Estimates, from a fitted model

# ML-estimated mean atomic volume [Å³]; ML-estimated formation energy [eV/atom]
RuUO | 14.8, -1.74
orthorhombic Th9Gd5Ge7 (Amm2, orthorhombic) | 27, -0.75
PuNa3P2S8 | 23, -1.14
KUIO3 | 22, -2.70
tetragonal Th2Si (I4/mcm, tetragonal) | 27, -0.62
Ti2U3Li2O14 | 12.8, -3.15
Pu5Mg3 | 26, -0.15
U2.25Ir0.75P4 | 18.6, -1.07